Estimates from a network trained on simulations for known or invented materials (not simulated directly).

Q: What does ML-DFT-r2SCAN give for Pt5Sn10Ti12Sc2Hf (#218)?
A: The real part of the dielectric function at 633 nm is 4.7.

Task: estimate the ML-r²SCAN+U result for NiCaSi3O8 (#166).
Answer: me* (∥ ab) 9.5 m_e